Properties predicted by machine learning for materials that may not exist (not first-principles results).

With ML-r2SCAN, we obtain for DyCuZn (space group No. 62) an imaginary part of the dielectric constant due to interband transitions at 1 eV of 47.9.